Machine-learning estimates, not calculations

P42/nmc HfO2(101) on P-3m1 CaMg2N2(0001) was studied in estimated r2SCAN+rVV10, where its work of separation equals 1.77 J/m².
Within estimated r2SCAN+rVV10, Pm-3m NdHg(111) on Cmcm ZrGe2(010) is found to have a work of separation of 2.29 J/m².
Within estimated r2SCAN+rVV10, a film of PtTe2(0001) on PaIr3(100) is found to have a work of separation of 2.17 J/m².
Within estimated r2SCAN+rVV10, a film of Pd2Si(10-10) on AuZn(110) is found to have a work of separation of 2.62 J/m².
I4/mmm TiGa3(112) on Fm-3m Rh(110) was studied in estimated r2SCAN+rVV10, where its work of separation equals 4.4 J/m².
Within estimated r2SCAN+rVV10, a film of trigonal La2O3(0001) on SrIn2O4(100) is found to have a work of separation of 1.56 J/m².
a film of Ag2BaGeS4(100) on Ag3AsS4(010) was studied in estimated r2SCAN+rVV10, where its work of separation equals 0.46 J/m².
a film of Ta4AlC3(0001) on NbSe2(0001) was studied in estimated r2SCAN+rVV10, where its work of separation equals 2.36 J/m².
Within estimated r2SCAN+rVV10, a film of NbAs(101) on AgGaS2(110) (remark: this method failed a lab check: work of separation) is found to have a work of separation of 1.73 J/m².
Within estimated r2SCAN+rVV10, a film of RuAl2(001) on Na2Se(111) is found to have a work of separation of 0.54 J/m².
Within estimated r2SCAN+rVV10, the ZnWO4(010) (wolframite structure)/Na(110) interface (remark: this method failed a lab check: a work of adhesion's change between two substrates) is found to have a work of separation of 0.95 J/m².
Within estimated r2SCAN+rVV10, a film of AuZn(110) on GaAs(110) (remark: this method failed a lab check: work of separation) is found to have a work of separation of 1.39 J/m².
Within estimated r2SCAN+rVV10, a film of WSi2(101) on As2O5(110) (remark: this method failed a lab check: work of separation) is found to have a work of separation of 2.9 J/m².
Within estimated r2SCAN+rVV10, the NaCl(001) (rock salt structure)/Ce(111) interface (remark: this method failed a lab check: a work of adhesion's change between two substrates) is found to have a work of separation of 0.54 J/m².
F-43m AlP(110) on P42/mnm MgF2(100) was studied in estimated r2SCAN+rVV10, where its work of separation equals 0.87 J/m².
Within estimated r2SCAN+rVV10, a film of YbIn(110) on IrSi(010) is found to have a work of separation of 2.86 J/m².
Within estimated r2SCAN+rVV10, a film of Pd4S(001) on AlB2-type YSi2(10-11) is found to have a work of separation of 3.74 J/m².
Fe(110) on Ti2N(101) (anti-rutile structure) was studied in estimated r2SCAN+rVV10 (remark: this method has passed no lab check, and failed one on pairs that react), where its work of separation equals 3.42 J/m².
Within estimated r2SCAN+rVV10, Fm-3m Co(111) on Pm-3m KZnF3(100) (remark: this method failed a lab check: work of separation) is found to have a work of separation of 1 J/m².
the VN(110) (rock salt structure)/Re(0001) interface was studied in estimated r2SCAN+rVV10 (remark: this method has passed no lab check, and failed one on pairs that react), where its work of separation equals 3.94 J/m².
Pnma YAlO3(110) on F-43m ZnS(110) was studied in estimated r2SCAN+rVV10, where its work of separation equals 0.84 J/m².
a film of Pd7Se4(100) on Na(110) was studied in estimated r2SCAN+rVV10, where its work of separation equals 1.62 J/m².
Within estimated r2SCAN+rVV10, a film of perovskite CaSnO3(010) on RuS2(100) is found to have a work of separation of 1.26 J/m².
Within estimated r2SCAN+rVV10, a film of Ni3Sn4(001) on AgInO2(01-12) (remark: this method failed a lab check: work of separation) is found to have a work of separation of 1.19 J/m².